- Fe2Ta (131) surface (space group Cmcm): ML-r2SCAN meta-GGA γ_surf 2.79 J/m2
- K2CdSbS4H (001) surface (space group P-1): ML-r2SCAN+rVV10 γ_surf 0.26 J/m2
- Ga3In2Mn9Te16 (102) surface (space group I4mm): ML-r2SCAN+rVV10 γ_surf 0.45 J/m2
- GaInAsP (01-15) surface (space group R3m): ML-r2SCAN meta-GGA γ_surf 0.75 J/m2
- HfF4 (space group I4/mmm), (001) surface: ML-r2SCAN+rVV10 γ_surf 0.44 J/m2
- Ho3Co2Ge4 (space group C2/m), (001) surface: ML-r2SCAN meta-GGA γ_surf 1.26 J/m2
- TiBeAs2 (100) surface (space group Pna2_1): ML-r2SCAN meta-GGA γ_surf 0.78 J/m2
- CeRb2Cl6 (10-12) surface (space group P-3m1): ML-r2SCAN+rVV10 γ_surf 0.20 J/m2
- Al2MnTe4 (100) surface (space group P-42m): ML-r2SCAN+rVV10 γ_surf 0.54 J/m2
- Ba10Ca3Y2Sb20Pd15 (010) surface (space group P2_1/c): ML-r2SCAN+rVV10 γ_surf 0.85 J/m2
- SnAlAg4 (112) surface (space group P4/mmm): ML-r2SCAN meta-GGA γ_surf 0.68 J/m2
- Hf2PNSe (space group R-3m), (10-14) surface: ML-r2SCAN+rVV10 γ_surf 0.96 J/m2
- Y2Sc3Si4 (space group P21/c), (001) surface: ML-r2SCAN meta-GGA γ_surf 1.46 J/m2
- Al3YCaO7 (100) surface (space group Cmm2): ML-r2SCAN meta-GGA γ_surf 1.62 J/m2
- Mo2Ta3C6 (115) surface (space group Amm2): ML-r2SCAN meta-GGA γ_surf 2.45 J/m2
- Ba8Co7SbAs14 (space group I-4), (110) surface: ML-r2SCAN meta-GGA γ_surf 0.59 J/m2